Approximate values from a learned model for real and hypothetical materials (not simulated directly)

When orthorhombic gadolinium tantalum oxide (GdTaO4) [Pnc2] is calculated with ML-r²SCAN, the αe is 3.67. We ran ML-r²SCAN on triclinic Ca-Sc-Mn-In compound CaSc10Mn3In8 [P1] and found that its minimum Drude plasma frequency over polarization directions is 1.49 eV.